# Estimates from a network trained on simulations for possibly hypothetical materials (not simulated directly)

Within ML-r2SCAN+rVV10, Pb(111) on MgF2(110) (rutile structure) (remark: this method failed a lab check) is found to have a work of separation (WoS) of 0.34 J/m^2. K4MoO4 (P42/nmc) (T = 300 K) was studied in ML-r2SCAN+U, where its isotopically pure lattice thermal conductivity equals 1.12 W m-1 K-1.